Machine-learning estimates, not calculations

tetragonal Pr<sub>2</sub>O<sub>2</sub>Te (103) covered by cubic Cu (100) by ML-predicted r²SCAN+rVV10 (remark: this method failed a lab check: work of separation) => work of separation 1.3 J m⁻²
tetragonal CrO<sub>2</sub> (100) covered by hexagonal Lu (0001) by ML-predicted r²SCAN+rVV10 => work of separation 4.3 J m⁻²
Fm-3m Al(100) on Pm-3m HfRu(100) by ML-predicted r²SCAN+rVV10 => work of separation 5.1 J m⁻²
cubic InP (111)B covered by hexagonal CdS (0001)B by ML-predicted r²SCAN+rVV10 => work of separation 0.9 J m⁻²
cubic Bi<sub>4</sub>Si<sub>3</sub>O<sub>12</sub> (100) covered by cubic Al (111) by ML-predicted r²SCAN+rVV10 (remark: this method failed a lab check: work of separation) => work of separation 1.5 J m⁻²
Fm-3m Pd(110) on Fd-3m LaRu2(111) by ML-predicted r²SCAN+rVV10 => work of separation 3.8 J m⁻²
P6/mmm ThIr5(10-10) on R-3c InF3(01-12) by ML-predicted r²SCAN+rVV10 (remark: this method failed a lab check: work of separation) => work of separation 2.5 J m⁻²
Fm-3m TaC(100) on F-43m ScNiBi(110) by ML-predicted r²SCAN+rVV10 (remark: this method failed a lab check: work of separation) => work of separation 1.6 J m⁻²